Properties predicted by machine learning for real and hypothetical materials (not first-principles results).

We ran ML-r²SCAN on HfNi6Sn (P4/mmm) and found that its theoretical density is 10.7 g/cm3.
We ran ML-r²SCAN on Mo11WSi24 (#22) and found that its theoretical density is 6.62 g/cm3.
When Nb3TiC4 (#166) is calculated with ML-r²SCAN, the theoretical density is 7.07 g/cm3.
We ran ML-r²SCAN+D4 on RbTe (Pmmn) and found that its theoretical density is 4.18 g/cm3.